Surrogate-model predictions

Cu2O, interstitially diffusing Ga [+1], cuprite by ML-estimated r2SCAN → migration enthalpy 0.46 eV
Al2O3 (R-3c), strontium migration by the vacancy mechanism, corundum, on Al's site, paired with a vacancy of Al, charge -4 by surrogate HSE06 → kinetic barrier to long-range diffusion 2.71 eV
Y3Al5O12 (Ia-3d), Pd migration by the interstitial mechanism, garnet, charge +1 by surrogate r2SCAN → migration barrier 0.54 eV
C, +1 state of I_i, diamond-cubic by ML-predicted r2SCAN → migration barrier 4.57 eV
La2O3 (P-3m1), C_O bound to a nearest-neighbour O vacancy in charge state -2, hexagonal by ML-predicted r2SCAN → kinetic barrier to long-range diffusion 2.43 eV
ZrO2 (P42/nmc), interstitial Bi atoms with charge +5, tetragonal by estimated r2SCAN → hopping barrier for long-range diffusion 2.84 eV
TiC (Fm-3m), vacancy-mediated W diffusion, rock-salt, on C's site, paired with a vacancy of C by ML-r2SCAN → migration barrier 4.88 eV
GeO2 (P42/mnm), migration of interstitial nitrogen, rutile, charge +3 by ML-estimated HSE06 → kinetic barrier to long-range diffusion 1.21 eV
TiO2, +1 state of F in interstitial configuration, anatase by estimated r2SCAN → migration enthalpy 1.51 eV
orthorhombic Si2N2O, interstitial Sn in charge state 0 by ML-r2SCAN → migration enthalpy 0.89 eV
SnO, Mo interstitial in the +4 charge state, tetragonal by estimated r2SCAN → hopping barrier for long-range diffusion 1.2 eV
silicon, interstitially diffusing Pt, q = +2 by ML-predicted r2SCAN → migration barrier 0.8 eV
YF3, Ca in interstitial configuration carrying total charge +2, orthorhombic by estimated HSE06 → migration barrier 1.55 eV
SnO2, As interstitial [-1], rutile by ML-estimated r2SCAN → long-range migration barrier 0.93 eV
ZnSe (F-43m), Mo_i [0], zinc-blende by ML-estimated HSE06 → diffusion barrier 1.07 eV
GaAs (F-43m), O interstitial in charge state 0, zinc-blende by surrogate r2SCAN → long-range migration barrier 1.94 eV
Ge (Fd-3m), interstitial Bi diffusion, diamond-cubic, charge +3 by ML-estimated r2SCAN → migration barrier 1.41 eV
zinc-blende AlAs, Pd interstitial with charge +1 by ML-r2SCAN → rate-limiting migration barrier 0.38 eV
BN (P63/mmc), Cl migration by the vacancy mechanism, hexagonal, on N's site, paired with a vacancy of N, charge +3 by surrogate HSE06 → rate-limiting migration barrier 4.31 eV
TiN, B on N moving with a neighbouring V_N, rock-salt by ML-estimated r2SCAN → long-range migration barrier 4.06 eV
ordered zinc-blende Si0.5Ge0.5, interstitial vanadium diffusion, doubly positive by estimated r²SCAN → migration barrier 1.54 eV
SiC, S_C–V_C complex with charge +1, 3C by ML-r2SCAN → diffusion barrier 4.69 eV
rock-salt MgO, O-site Cl with an adjacent O vacancy in charge state +1 by surrogate r2SCAN → long-range migration barrier 4.77 eV
AlN (P63mc), Co interstitial, q = +2, wurtzite by surrogate r2SCAN → kinetic barrier to long-range diffusion 1.57 eV